ML estimates for real and hypothetical materials

[ML-r2SCAN with hybrid band edges] GaN covered by amorphous Al₀.₉Nd₀.₁O₁.₅ (remark: a learned potential made the glass; this method failed a lab check; 4f levels left out): conduction-edge offset (Al₀.₉Nd₀.₁O₁.₅ minus GaN) = 2.48 eV
[ML-r2SCAN with hybrid band edges] 4H-SiC covered by amorphous Nb₀.₆Sc₀.₄O₂.₁ (remark: a learned potential made the glass; this method failed a lab check): conduction-edge offset (Nb₀.₆Sc₀.₄O₂.₁ minus 4H-SiC) = -0.13 eV
[ML-r2SCAN with hybrid band edges] InAlAs₂ covered by amorphous Nb₀.₇La₀.₃O₂.₂ (remark: a learned potential made the glass; this method failed a lab check): conduction-edge offset (Nb₀.₇La₀.₃O₂.₂ minus InAlAs₂) = 0.79 eV
[ML-r2SCAN with hybrid band edges] amorphous Sn0.8Zr0.2O2 on monolayer MoS2 (remark: a learned potential made the glass; this method failed a lab check): conduction-edge offset (Sn₀.₈Zr₀.₂O₂ minus MoS₂) = -0.83 eV
[ML-r2SCAN with hybrid band edges] GaN covered by amorphous Zn₀.₆Sc₀.₄O₁.₂ (remark: a learned potential made the glass; this method failed a lab check): conduction-edge offset (Zn₀.₆Sc₀.₄O₁.₂ minus GaN) = 0.41 eV
[ML-r2SCAN with hybrid band edges] 4H-SiC covered by amorphous Ta₀.₈Zr₀.₂O₂.₃ (remark: a learned potential made the glass; this method failed a lab check): conduction-edge offset (Ta₀.₈Zr₀.₂O₂.₃ minus 4H-SiC) = 0.33 eV
[ML-r2SCAN with hybrid band edges] GaN covered by amorphous GeTiO₄ (remark: a learned potential made the glass; this method failed a lab check): conduction-edge offset (GeTiO₄ minus GaN) = 1.24 eV
[ML-r2SCAN with hybrid band edges] 4H-SiC covered by amorphous Hf₀.₈Si₀.₂O₁.₇₁N₀.₁₉ (remark: a learned potential made the glass; this method failed a lab check): conduction-edge offset (Hf₀.₈Si₀.₂O₁.₇₁N₀.₁₉ minus 4H-SiC) = 1.00 eV